{"compound": "amorphous SiO2/HfO2 with an oxide layer of 50% Po and 50% Ti", "method": "ML-r2SCAN", "remark": "a learned potential made the glass; this method failed a lab check; the HfO2 is largely crystalline", "gate threshold voltage shift [V]": -0.741}
{"compound": "SiO2/HfO2 (amorphous, oxide dipole layer with Dy/Mo = 50/50)", "method": "ML-r2SCAN", "remark": "a learned potential made the glass; this method failed a lab check; the HfO2 is largely crystalline", "gate threshold voltage shift [V]": -0.237}
{"compound": "SiO2/HfO2 (amorphous, oxide dipole layer with Nb/Ti = 75/25)", "method": "ML-r2SCAN", "remark": "a learned potential made the glass; this method failed a lab check; the HfO2 is largely crystalline", "gate threshold voltage shift [V]": -0.199}
{"compound": "amorphous SiO2/HfO2 with an oxide layer of 75% Tl and 25% La", "method": "ML-r2SCAN", "remark": "a learned potential made the glass; this method failed a lab check; the HfO2 is largely crystalline", "gate threshold voltage shift [V]": -1.061}
{"compound": "SiO2/HfO2 (amorphous, oxide dipole layer with Ta/Sc = 75/25)", "method": "ML-r2SCAN", "remark": "a learned potential made the glass; this method failed a lab check; the HfO2 is largely crystalline", "gate threshold voltage shift [V]": -0.119}
{"compound": "SiO2/HfO2 (amorphous, oxide dipole layer with Ti/Hg = 75/25)", "method": "ML-r2SCAN", "remark": "a learned potential made the glass; this method failed a lab check; the HfO2 is largely crystalline", "gate threshold voltage shift [V]": -0.425}
{"compound": "SiO2/HfO2 (amorphous, oxide dipole layer with Sn/Be = 75/25)", "method": "ML-r2SCAN", "remark": "a learned potential made the glass; this method failed a lab check; the HfO2 is largely crystalline", "gate threshold voltage shift [V]": 0.003}
{"compound": "SiO2/HfO2 (amorphous, oxide dipole layer with Ce/Gd = 50/50)", "method": "ML-r2SCAN", "remark": "a learned potential made the glass; this method failed a lab check; the HfO2 is largely crystalline", "gate threshold voltage shift [V]": -0.475}
{"compound": "amorphous SiO2/HfO2 with an oxide layer of 50% Lu and 50% Y", "method": "ML-r2SCAN", "remark": "a learned potential made the glass; this method failed a lab check; the HfO2 is largely crystalline", "gate threshold voltage shift [V]": -0.312}
{"compound": "SiO2/HfO2 (amorphous, oxide dipole layer with Hg/Th = 50/50)", "method": "ML-r2SCAN", "remark": "a learned potential made the glass; this method failed a lab check; the HfO2 is largely crystalline", "gate threshold voltage shift [V]": -0.637}
{"compound": "SiO2/HfO2 (amorphous, oxide dipole layer with Nb/Th = 50/50)", "method": "ML-r2SCAN", "remark": "a learned potential made the glass; this method failed a lab check; the HfO2 is largely crystalline", "gate threshold voltage shift [V]": -0.220}
{"compound": "amorphous SiO2–HfO2 dielectric stack whose Pa–Ta–O interlayer contains 3.6×10¹⁴ cations per square centimetre (50% Pa and 50% Ta)", "method": "ML-r2SCAN", "remark": "a learned potential made the glass; this method failed a lab check; the HfO2 is largely crystalline", "gate threshold voltage shift [V]": -0.208}
{"compound": "SiO2/HfO2 (amorphous, oxide dipole layer with W/B = 75/25)", "method": "ML-r2SCAN", "remark": "a learned potential made the glass; this method failed a lab check; the HfO2 is largely crystalline", "gate threshold voltage shift [V]": -0.209}
{"compound": "SiO2/HfO2 (amorphous, oxide dipole layer with Ga/La = 75/25)", "method": "ML-r2SCAN", "remark": "a learned potential made the glass; this method failed a lab check; the HfO2 is largely crystalline", "gate threshold voltage shift [V]": -0.154}
{"compound": "amorphous SiO2/HfO2 with an oxide layer of 75% Ho and 25% Pm", "method": "ML-r2SCAN", "remark": "a learned potential made the glass; this method failed a lab check; the HfO2 is largely crystalline", "gate threshold voltage shift [V]": -0.395}
{"compound": "amorphous SiO2/HfO2 with an oxide layer of Pm", "method": "ML-r2SCAN", "remark": "a learned potential made the glass; this method failed a lab check; the HfO2 is largely crystalline", "gate threshold voltage shift [V]": -0.546}
{"compound": "amorphous SiO2–HfO2 dielectric stack whose Mg–Ta–O interlayer contains 10.9×10¹⁴ cations per square centimetre (50% Mg and 50% Ta)", "method": "ML-r2SCAN", "remark": "a learned potential made the glass; this method failed a lab check; the HfO2 is largely crystalline", "gate threshold voltage shift [V]": -0.162}
{"compound": "amorphous SiO2–HfO2 dielectric stack whose Eu–V–O interlayer contains 10.9×10¹⁴ cations per square centimetre (50% Eu and 50% V)", "method": "ML-r2SCAN", "remark": "a learned potential made the glass; this method failed a lab check; the HfO2 is largely crystalline", "gate threshold voltage shift [V]": -0.274}
{"compound": "SiO2/HfO2 (amorphous, oxide dipole layer with In/Y = 50/50)", "method": "ML-r2SCAN", "remark": "a learned potential made the glass; this method failed a lab check; the HfO2 is largely crystalline", "gate threshold voltage shift [V]": -0.263}
{"compound": "a-SiO2/polonium oxide/a-HfO2 heterostructure with an interlayer cation sheet density of 3.6×10¹⁴ cm⁻²", "method": "ML-r2SCAN", "remark": "a learned potential made the glass; this method failed a lab check; the HfO2 is largely crystalline", "gate threshold voltage shift [V]": -0.844}
{"compound": "SiO2/HfO2 (amorphous, oxide dipole layer with Mg/Zr = 75/25)", "method": "ML-r2SCAN", "remark": "a learned potential made the glass; this method failed a lab check; the HfO2 is largely crystalline", "gate threshold voltage shift [V]": -0.279}
{"compound": "SiO2/HfO2 (amorphous, oxide dipole layer with Ca/Ga = 50/50)", "method": "ML-r2SCAN", "remark": "a learned potential made the glass; this method failed a lab check; the HfO2 is largely crystalline", "gate threshold voltage shift [V]": -0.456}
{"compound": "SiO2/HfO2 (amorphous, oxide dipole layer with Y/P = 75/25)", "method": "ML-r2SCAN", "remark": "a learned potential made the glass; this method failed a lab check; the HfO2 is largely crystalline", "gate threshold voltage shift [V]": -0.345}
{"compound": "SiO2/HfO2 (amorphous, oxide dipole layer with Nd/W = 50/50)", "method": "ML-r2SCAN", "remark": "a learned potential made the glass; this method failed a lab check; the HfO2 is largely crystalline", "gate threshold voltage shift [V]": -0.352}